# Values estimated by a neural network for known or invented materials

When Co3Zn4Al5 (No. 47) is calculated with ML-DFT (PBEsol), the bulk modulus B0 is 131 GPa.